Surrogate-model predictions

formula & functional & remark & interfacial work of separation [J m⁻²] \\
\hline
P4/nmm CuMnAs(001) on Cmcm TaB(111) & ML-predicted r2SCAN+rVV10 & - & 3.8 \\
film of P6$_3$mc gallium nitride (0001)A on R-3m LiRhO$_2$(0001) & ML-predicted r2SCAN+rVV10 & - & 2.4 \\
film of Pm-3m SrHg(110) on Pnma lanthanum indate (110) & ML-predicted r2SCAN+rVV10 & this method failed a lab check: work of separation & 1.7 \\
film of P6$_3$/mmc lanthanum(0001) on F-43m aluminum phosphide (110) & ML-predicted r2SCAN+rVV10 & this method failed a lab check: work of separation & 1.9 \\
film of P6$_3$/mmc Ti$_2$GaN(0001) on R-3m boron subphosphide (0001) & ML-predicted r2SCAN+rVV10 & this method failed a lab check: work of separation & 5.8 \\
film of Pnma platinum monogermanide (001) on P6$_3$/mmc trititanium aluminide (10-10) & ML-predicted r2SCAN+rVV10 & - & 3.4 \\
film of Fm-3m rubidium hydride (110) on I-42d copper gallium sulfide (110) & ML-predicted r2SCAN+rVV10 & - & 0.6 \\
P63/mmc ZrNi3(0001) on R-3c Fe2O3(0001) & ML-predicted r2SCAN+rVV10 & this method failed a lab check: work of separation & 3.7 \\
P-3m1 ZrTe2(0001) on P21/c Ba3As14(010) & ML-predicted r2SCAN+rVV10 & this method failed a lab check: work of separation & 0.2 \\
film of P6$_3$/mmc rhodium monotelluride (10-10) on Pm-3m Mg$_3$NF$_3$(100) & ML-predicted r2SCAN+rVV10 & this method failed a lab check: work of separation & 0.3 \\
lanthanum(111)/dititanium nitride (111) (anti-rutile type) interface & ML-predicted r2SCAN+rVV10 & this method has passed no lab check, and failed one on pairs that react & 2.2 \\
P6/mmm NdGa2(10-11) on C2/m Ga2O3(100) & ML-predicted r2SCAN+rVV10 & this method failed a lab check: work of separation & 1.1 \\
vanadium(110)/WSi-terminated pentatungsten trisilicide (110) (W5Si3 type) interface & ML-predicted r2SCAN+rVV10 & this method has passed no lab check, and failed one on pairs that react & 5.4 \\
film of I4/mcm potassium azide (100) on Fd-3m silicon(111) & ML-predicted r2SCAN+rVV10 & - & 0.8 \\
film of Im-3m potassium(111) on Fm-3m platinum(111) & ML-predicted r2SCAN+rVV10 & - & 1.9 \\
film of P4/nmm Ta$_2$Se(001) on Im-3m lithium(100) & ML-predicted r2SCAN+rVV10 & - & 1 \\
film of Pbcn FeAl$_3$Si$_2$(001) on Pm-3m SmRh(111) & ML-predicted r2SCAN+rVV10 & - & 3.8 \\
beryllium(0001)/B-terminated ditungsten boride (001) (CuAl2 type) interface & ML-predicted r2SCAN+rVV10 & this method has passed no lab check, and failed one on pairs that react & 3.5 \\
film of Fm-3m tantalum nitride (100) on Fm-3m rubidium hexachloroplatinate (100) & ML-predicted r2SCAN+rVV10 & this method failed a lab check: work of separation & 0.5 \\
film of Fm-3m manganese sulfide (100) on I-42d copper gallium sulfide (110) & ML-predicted r2SCAN+rVV10 & - & 0.7 \\
film of P4/mmm iron platinum (101) on Pm-3m MgAg(110) & ML-predicted r2SCAN+rVV10 & - & 3.1 \\
film of Cmcm zirconium digermanide (010) on P4/nmm tin monoxide (001) & ML-predicted r2SCAN+rVV10 & this method failed a lab check: work of separation & 1.4 \\
film of Immm RbO(001) on Fm-3m cobalt(II) oxide (100) & ML-predicted r2SCAN+rVV10 & - & 0.3 \\
sodium(110)/zinc gallate (001) (spinel type) interface & ML-predicted r2SCAN+rVV10 & this method failed a lab check: a work of adhesion's change between two substrates & 1.3 \\
film of Fd-3m cobalt chromite (100) on I-4 zinc indium selenide (001) & ML-predicted r2SCAN+rVV10 & - & 1.3 \\
film of Pm-3m NbIr$_3$(110) on I-42d silver indium selenide (101) & ML-predicted r2SCAN+rVV10 & this method failed a lab check: work of separation & 2.5 \\
film of Im-3m niobium(110) on Pmmn Ag$_3$Sn(100) & ML-predicted r2SCAN+rVV10 & - & 3.2 \\
film of Fm-3m yttrium phosphide (100) on Fm-3m cesium hexachlorostannate (110) & ML-predicted r2SCAN+rVV10 & this method failed a lab check: work of separation & 0.4 \\
film of I4$_1$md niobium arsenide (001) on Pm-3m cobalt aluminide (110) & ML-predicted r2SCAN+rVV10 & - & 4.4 \\
Pm-3m CsAu(100) on Pnma CaZrO3(001) & ML-predicted r2SCAN+rVV10 & - & 0.7 \\
palladium(111)/N-terminated ditantalum nitride (0001) (ε-Fe2N type) interface & ML-predicted r2SCAN+rVV10 & this method has passed no lab check, and failed one on pairs that react & 2.5 \\
P6/mmm TiB2(0001) on Pm-3m HoTl(111) & ML-predicted r2SCAN+rVV10 & - & 3.9 \\